| formula | space group | case | functional | result |
|---|---|---|---|---|
| Ir3In7 | No. 229 | - | ML-r²SCAN | highest magnetic moment on any atom 0.157 μB |
| Fe6ZrAl | P4/mmm | - | ML-r²SCAN | ratio of bulk modulus to shear modulus 2.85 |
| Pt(001) on WO3(−101) (monoclinic tungsten trioxide structure) | - | - | ML-r2SCAN+rVV10 | interlayer distance at the interface 1.77 angstrom |
| InGa3SiSe3S4 | Pbca | at 300 K | ML-r2SCAN+rVV10 | κ_L at 100 nm grain size 0.98 W/mK |
| BaLu2O4 | Fd-3m | - | ML-r²SCAN | longitudinal elastic wave velocity (v_l) 4.63 km s⁻¹ |
| CsRbPuPoS5 | No. 194 | - | ML-r2SCAN shifted to the HSE06 gap | birefringence Δn at 589 nm 0.60 |
| Mg2SbH | No. 129 | - | ML-r²SCAN | effective mass of electrons in the (001) plane 0.277 mₑ |
| Ni8AgGa2 | No. 12 | - | ML-r²SCAN | atomic volume 11.5 A^3/atom |
| Ti2Fe3Ge3 | No. 193 | - | ML-r²SCAN | imaginary dielectric function ε_2 (interband only) at 0.5 eV 54 |
| SrYPtSb3 | No. 44 | - | ML-r²SCAN | best-axis ρλ 22.9 ×10⁻¹⁶ Ω m² |
| SrO2(001) covered by InGa3N4(010) [wurtzite (11-20)] | - | - | ML-r2SCAN+rVV10 | smallest cross-interface atomic separation 2.01 angstrom |
| MgCd3Te4 | No. 38 | point defect C(Te) | ML-r2SCAN+rVV10, against HSE06's band edges | depth of the deepest CTL from the closest band edge 0.67 eV |